Rough figures, taken from calculations and perturbed at random

approximate HSE06 hybrid DFT predicts that the Hf-S pair (Hf_{Al}–S_{N}) in 2H-aluminium nitride has a (2+/+) thermodynamic transition level above the valence band edge of 4.07 eV.